# Output of a DFT surrogate for real and hypothetical materials

ML-r2SCAN+rVV10 predicts that NaBi5Ta4O18 (space group Cm) has a highest Γ-point LO phonon wavenumber of 893 cm⁻¹.
ML-r2SCAN+U gives Fe$_{3}$B$_{4}$O$_{6}$F$_{6}$ (space group R3) a highest Γ-point LO phonon wavenumber of 1450 cm⁻¹.
ML-r2SCAN gives FeV3O9 (space group C2/c) a highest Γ-point LO phonon wavenumber of 1043 cm⁻¹.
ML-r2SCAN+U predicts that Ta$_{6}$Mg$_{2}$O$_{13}$ (space group C2/m) has a highest Γ-point LO phonon wavenumber of 799 cm⁻¹.
ML-r2SCAN+U gives K$_{2}$MnSe$_{2}$O$_{6}$ (space group R$\bar{3}$m) a highest Γ-point LO phonon wavenumber of 839 cm⁻¹.
ML-r2SCAN predicts that Ac$_{2}$O$_{2}$Se (space group P$\bar{3}$m1) has a highest Γ-point LO phonon wavenumber of 459 cm⁻¹.
ML-r2SCAN+rVV10 gives Cd$_{2}$Zn$_{3}$Sr$_{5}$S$_{10}$ (space group Pmn2$_{1}$) a highest Γ-point LO phonon wavenumber of 353 cm⁻¹.
ML-r2SCAN predicts that GaLiF$_{4}$ (space group R$\bar{3}$) has a highest Γ-point LO phonon wavenumber of 669 cm⁻¹.
ML-r2SCAN gives magnesium nitride (space group C2/m) a highest Γ-point LO phonon wavenumber of 720 cm⁻¹.
ML-r2SCAN predicts that TlRaCl$_{4}$ (space group I4/mcm) has a highest Γ-point LO phonon wavenumber of 255 cm⁻¹.
ML-r2SCAN+U predicts that CdNiCo(PO4)2 (space group P-1) has a highest Γ-point LO phonon wavenumber of 1166 cm⁻¹.
ML-r2SCAN gives MnCd$_{2}$S$_{3}$ (space group Cc) a highest Γ-point LO phonon wavenumber of 319 cm⁻¹.
ML-r2SCAN predicts that Ba$_{2}$PO$_{3}$N (space group Pnma) has a highest Γ-point LO phonon wavenumber of 1130 cm⁻¹.
ML-r2SCAN gives RbClF$_{6}$ (space group R$\bar{3}$) a highest Γ-point LO phonon wavenumber of 648 cm⁻¹.
ML-r2SCAN+rVV10 predicts that La$_{2}$P$_{2}$S$_{6}$ (space group Immm) has a highest Γ-point LO phonon wavenumber of 554 cm⁻¹.
ML-r2SCAN+rVV10 gives lanthanum oxyfluoride (space group Pmmn) a highest Γ-point LO phonon wavenumber of 550 cm⁻¹.
ML-r2SCAN+rVV10 gives LuSCl (space group Pmmn) a highest Γ-point LO phonon wavenumber of 353 cm⁻¹.
ML-r2SCAN gives Cu$_{7}$CdO$_{8}$ (space group P3m1) a highest Γ-point LO phonon wavenumber of 612 cm⁻¹.
ML-r2SCAN gives SrTaF7 (space group Pa-3) a highest Γ-point LO phonon wavenumber of 660 cm⁻¹.
ML-r2SCAN+U predicts that Gd4Cr5Sb5O26 (space group Pc) has a highest Γ-point LO phonon wavenumber of 778 cm⁻¹.
ML-r2SCAN+rVV10 gives RbSc2Br7 (space group P-1) a highest Γ-point LO phonon wavenumber of 327 cm⁻¹.
ML-r2SCAN gives Zn$_{3}$Al$_{3}$Sc$_{3}$Te$_{4}$Se$_{8}$ (space group Imma) a highest Γ-point LO phonon wavenumber of 389 cm⁻¹.
ML-r2SCAN predicts that CuSr$_{2}$O$_{2}$Cl (space group R$\bar{3}$m) has a highest Γ-point LO phonon wavenumber of 683 cm⁻¹.
ML-r2SCAN+rVV10 gives BaGeSe2 (space group C2/c) a highest Γ-point LO phonon wavenumber of 229 cm⁻¹.